Values estimated by a neural network for possibly hypothetical materials (not calculations):

ML-HSE06 with spin–orbit coupling run on junction between Al0.625Ga0.375As0.8125P0.1875 and AlAs, pseudomorphic on InAs0.75Sb0.25(001) (remark: this method failed a lab check) finished: electron barrier from the first layer into the second = 0.11 eV